# Approximate values from a learned model for real and hypothetical materials (not simulated directly)

Calculations on orthorhombic Al3NaSe5 [Pna21, no. 33] with ML-r2SCAN yield an electronic permittivity by r2SCAN of 4.81.

With ML-PBEsol+U, we obtain for alpha-O8V2Zn3 an electronic permittivity of 4.93.